Machine-learning estimates, not calculations

{"compound": "wurtzite GaN", "space_group": "P63mc", "system": "Hf_{Ga}–B_{Ga} pair", "method": "ML-HSE06 hybrid DFT", "pairing energy for (B_{Ga}–Hf_{Ga})• from B_{Ga}× + Hf_{Ga}• (> 0 is attractive) [eV]": 0.16}
{"compound": "theta-Al2O3", "system": "F_{i}–Nb_{Al} pair", "method": "ML-estimated HSE06 hybrid DFT", "pairing energy for EF at the VBM (> 0 is attractive) [eV]": -0.33}